Learned estimates of DFT results (not simulated directly):

We ran ML-r2SCAN meta-GGA on Cu2VO4 (I41/amd) and found that its reflectance trough wavelength is 542 nm.
When BaLa2Si2 (P4/mbm) is calculated with ML-r2SCAN meta-GGA, the reflectance trough wavelength is 549 nm.